Estimated by a model fitted to DFT

{"compound": "hexagonal Mn5Ge3(10-10) with a hexagonal lanthanum(0001) overlayer", "method": "ML-r2SCAN+rVV10", "W_sep [J m⁻²]": 2.51}
{"compound": "rhombohedral antimony telluride (0001) with a trigonal SrZn2As2(0001) overlayer", "method": "ML-r2SCAN+rVV10", "W_sep [J m⁻²]": 0.48}